Estimates, from a fitted model

# ML-estimated thermal conductivity λ [W m⁻¹ K⁻¹]; ML-estimated formation enthalpy [eV/atom]; ML-estimated compression modulus [GPa]; ML-estimated melting point [K]; ML-estimated shear modulus G [GPa]
NaGaSe₂ (space group Fm3̄m): 1.56 -1.0 31.5 1048 15.8
Tl₉BiSe₆: 0.368 -0.34 27.7 800 12.5
Ca₁.₀₀₈Mg₀.₇₈₇₂Co₀.₁₉₆₈Fe₀.₀₀₅Zn₀.₀₀₃C₂O₆: 4.25 -2.3 97 1285 46.2
Al₀.₀₃Ga₀.₉₇Sb: 16.6 -0.22 56 955 33.4
GaSb₀.₂₁As₀.₇₉: 11.7 -0.35 69 1287 42.6
Yb2Tl6As2Se9: 0.461 -0.71 28.4 895 11.4
HfAsIr: 5.1 -1.0 200 2221 81
Nd3P5O12: 2.82 -2.8 69 1278 34.3
Cu₃SnS₄: 4.69 -0.42 75 1095 26.5
Cu0.75Ag0.19Tl0.01InTe2: 1.82 -0.32 40.4 998 18.0
Li₀.₅₈Ag₀.₄₂InSe₂: 1.18 -0.74 38.5 1128 14.7
YbMg₂Pb₂: 8.8 -0.39 38.7 1020 19.4
Hg(GaTe₂)₂: 1.26 -0.38 32.2 998 18.5
ZnSc₂S₃.₈Se₀.₂: 3.09 -1.8 84 1719 33.7
KCdN: 5.7 0.04 52 1004 29.3
PrFe₃P₃Pt₈: 5.2 -0.59 190 1471 57
Ba₁₀Al₄Sb₁₂P: 0.82 -1.0 34.9 1372 20.3
Ba₃GaSb₃: 0.86 -1.0 30.6 1342 18.3
CuBi₀.₈Sn₁.₂S₄: 0.78 -0.44 49.2 964 23.5
Cu3NbS3.71Se0.29: 3.22 -0.70 44.1 1393 25.8
chalcopyrite BeSnP₂: 19.2 -0.27 80 1394 51
CaCu₁.₈₆P₁.₉Ge₀.₁: 17.3 -0.66 87 1428 48.7
Be₀.₇₇Hg₀.₂₃Te: 4.04 -0.36 57 1323 30.2
CrGa₂P₂: 4.61 -0.48 81 1253 53